Estimated by a model fitted to DFT

ML-r²SCAN+rVV10 gives Fd-3m MgRh2O4(110) on P6322 CaTa4O11(10-12) a work per unit area to separate the interface into two free surfaces of 2.32 J/m². ML-r²SCAN+rVV10 predicts that the Co(0001)/ZnWO4(010) interface (remark: this method failed a lab check: a work of adhesion's change between two substrates) has a reversible work per unit area to separate the interface into two free surfaces of 1.04 J/m². ML-r²SCAN+rVV10 gives tetragonal ZnSnAs2(110) covered by orthorhombic ScAlO3(100) a work per unit area to separate the interface into two free surfaces of 0.61 J/m². ML-r²SCAN+rVV10 predicts that tetragonal Sn(101) covered by tetragonal Ta2Ni(211) has a work per unit area to separate the interface into two free surfaces of 3.23 J/m². ML-r²SCAN+rVV10 gives the Cu(001)/BaO-terminated BaSnO3(001) interface (remark: this method failed a lab check: a work of adhesion's change between two substrates) a reversible work per unit area to separate the interface into two free surfaces of 0.77 J/m². ML-r²SCAN+rVV10 predicts that P6/mmm SrPd5(0001) on Cmcm Al2TiO5(010) (remark: this method failed a lab check: work of separation) has a work per unit area to separate the interface into two free surfaces of 1.22 J/m². ML-r²SCAN+rVV10 predicts that rhombohedral Al2O3(0001) covered by L12 NbRh3(111) (remark: this method failed a lab check: work of separation) has a work per unit area to separate the interface into two free surfaces of 2.15 J/m². ML-r²SCAN+rVV10 gives the W(110)/Li2O(110) interface (remark: this method failed a lab check: a work of adhesion's change between two substrates) a reversible work per unit area to separate the interface into two free surfaces of 1.62 J/m². ML-r²SCAN+rVV10 gives Zn(0001) on W2C(111) (ζ-Fe2N structure) (remark: this method has passed no lab check, and failed one on pairs that react) a reversible work per unit area to separate the interface into two free surfaces of 2.56 J/m². ML-r²SCAN+rVV10 predicts that hexagonal MoS2(0001) covered by orthorhombic Si2N2O(100) has a work per unit area to separate the interface into two free surfaces of 0.31 J/m². ML-r²SCAN+rVV10 predicts that anti-K2NiF4-type Ca4Bi2O(001) covered by B1 MgO(100) has a work per unit area to separate the interface into two free surfaces of 0.47 J/m². ML-r²SCAN+rVV10 gives H-phase Ti2AlN(0001) covered by hexagonal Dy(0001) a work per unit area to separate the interface into two free surfaces of 3.21 J/m². ML-r²SCAN+rVV10 gives zircon-type CaCrO4(101) covered by TiSi2(111) [Fddd] (remark: this method failed a lab check: work of separation) a work per unit area to separate the interface into two free surfaces of 0.84 J/m². ML-r²SCAN+rVV10 gives the Rh(111)/HfN(110) interface (remark: this method has passed no lab check, and failed one on pairs that react) a reversible work per unit area to separate the interface into two free surfaces of 4.48 J/m². ML-r²SCAN+rVV10 gives hexagonal MoSe2(0001) covered by layered hexagonal MgMoN2(0001) a work per unit area to separate the interface into two free surfaces of 1.12 J/m². ML-r²SCAN+rVV10 gives SiC(110) [F-43m] covered by cubic RbCl(110) a work per unit area to separate the interface into two free surfaces of 0.63 J/m².